Estimated by a model fitted to DFT

{"compound": "2H-AlN", "system": "K occupying one Al site immediately neighbouring Cl on the N sublattice", "method": "ML-estimated HSE06", "pair binding energy for a Fermi level at the valence band's top [eV]": 0.09}
{"compound": "cuprite Cu2O", "system": "Nb at a Cu site paired with a Fe interstitial", "method": "ML-estimated HSE06", "association energy for Nb_Cu(+1) + Fe_i(+1) → Nb_Cu–Fe_i(+2) [eV]": -0.06}
{"compound": "rhombohedral LaAlO3", "system": "Hf_Al-Sn_La complex", "method": "ML-HSE06", "remark": "shallow levels aren't counted", "position of the +2/0 level above the VBM [eV]": 3.67}
{"compound": "MgO", "space_group": "Fm-3m", "system": "Mg on O's site next to Sb on Mg's site", "method": "ML-estimated HSE06", "remark": "shallow levels aren't counted", "E(+7/+5) − E_VBM [eV]": 1.65}
{"compound": "C", "space_group": "Fd-3m", "system": "complex of F at an interstitial site and substitutional Bi on the C site at nearest-neighbour separation", "method": "surrogate HSE06", "pair binding energy (Bi_C(-1) + F_i(-1) → Bi_C–F_i(-2)) [eV]": -0.02}
{"compound": "cubic BN", "system": "Se on interstitial sites in charge state 0", "method": "ML-r2SCAN", "activation energy for migration [eV]": 2.41}
{"compound": "A-type La2O3", "system": "C occupying one La site in the first coordination shell of Ag at a site normally held by La", "method": "surrogate HSE06", "binding energy of the -1 complex [eV]": 0.76}
{"compound": "3C-SiC", "system": "Ti occupying one C site immediately neighbouring the O_Si substitutional defect", "method": "ML-predicted HSE06", "binding energy (positive if they attract) (O_Si(+1) + Ti_C(0) → O_Si–Ti_C(+1)) [eV]": 2.49}